Estimated by a model fitted to DFT

compound	method	remark	interface separation energy [J m-2]
cubic V₃Si(110) grown on orthorhombic Nb₂B₃(010)	ML-estimated r²SCAN+rVV10	-	4.75
tetragonal Pd₄Se(100) grown on cubic LaH₂(110)	ML-estimated r²SCAN+rVV10	-	3.09
Pnma Pt2Ge3(100) on P63/m Ba4Ta2O9(0001)	ML-estimated r²SCAN+rVV10	this method failed a lab check: work of separation	0.89
TaN(112̄0) [P6̄m2] grown on tetragonal TaO₂(100)	ML-estimated r²SCAN+rVV10	-	3.31